About these data: all values are estimated by a machine-learned model of the named method and are neither calculated nor measured. Some random noise has been added.

For the first-neighbour pair formed by the Cl-on-Sb substitution and substitutional C on the Sb site in GaSb, the neutral-state binding energy at the estimated HSE06 level of theory is 1.24 eV.
The neutral-state binding energy for a vacant O site in the first coordination shell of the Br_O substitutional defect in hafnon, HfSiO4, according to estimated HSE06, is 0.8 eV.
For the nearest-neighbour configuration of an interstitial Pd atom and an extra Sc atom between lattice sites in bulk 2H-WS2, the estimated HSE06 pair binding energy (energy of the isolated neutral defects minus that of the neutral pair) is about 0.8 eV.
For reference, the estimated HSE06 neutral-state binding energy for one Ta atom in an interstitial position as a nearest neighbour of the Cd-on-Ge substitution in GeO2 (P3121) is 7.9 eV.
[estimated HSE06] The neutral-pair binding energy for Bi occupying one Si site and Sn at a site normally held by Si side by side in SiC (P63mc) is 0.3 eV.
System: cuprite Cu2O with Sc at an interstitial site sitting right next to Cl at a site normally held by O; functional: estimated HSE06; pairing energy (isolated neutral defects minus neutral pair, positive if bound): 0.0 eV.
Using estimated HSE06, we find that the neutral-pair binding energy (positive when the pair is more stable than its separate neutral parts) for a defect pair in LaAlO3 (R-3c) with an extra O atom between lattice sites next to Sb at a site normally held by La is 2.7 eV.
The estimated HSE06 data give the neutral binding energy (referenced to the two isolated neutral defects, positive if pairing is favoured) for the As_S substitutional defect directly beside interstitial C in bulk 2H-MoS2 as 0.9 eV.
